ML-r2SCAN+rVV10 with HSE06 band edges predicts that ZnF$_2$ (101) [P4$_2$/mnm] contacted by Pd (100) [Fm-3m] (remark: this method failed a lab check) has a Φ$_{Bn}$ of 2.2 eV.
ML-r2SCAN predicts that a-HfO$_2$ with a Pb$_3$Cu overlayer (remark: a learned potential made the glass) has an unrelaxed work of separation of 0.2 J m-2.